Estimates, from a fitted model

Columns: ML-estimated melting point [kelvin]; ML-estimated characteristic Debye temperature [kelvin]; ML-estimated highest phonon frequency [cm-1]; ML-estimated enthalpy of formation from the elements [eV/atom]; ML-estimated thermal conductivity [W m⁻¹ K⁻¹]
Ce2CO2: 2167 340 767 -2.67 2.80
Al0.59Ga0.41As (F-43m): 1562 360 373 -0.52 19.7
Si2Rh: 1582 390 346 -0.50 42.1
GdCrS3: 1741 360 372 -1.61 1.91
NbGa2: 1576 390 285 -0.32 15.7
CdSnLi2: 896 250 296 -0.35 2.26
Be2O4Pb: 1586 480 870 -2.15 7.4
BaSnPSe3S2: 1057 190 503 -0.91 0.80
Co3Pt14: 1710 260 203 -0.04 43.8
FeN5 (Pmc21): 520 330 2007 0.56 5.8
P7Pt: 1219 440 515 -0.36 9.3
Lu26Al9Ru8: 1402 220 293 -0.49 2.14
SF: 189 150 680 -1.02 1.95
WNi7: 1634 420 283 -0.06 26.1
MnRu: 1870 420 205 -0.09 38.5
Ga2Pd: 976 250 200 -0.51 54